# Learned estimates of DFT results for known or invented materials (not first-principles results)

Calculations on CeTl₈Ge₆O₁₈ [R3̄m] with ML-r2SCAN meta-GGA yield a non-SOC r2SCAN band gap of 1.7 eV.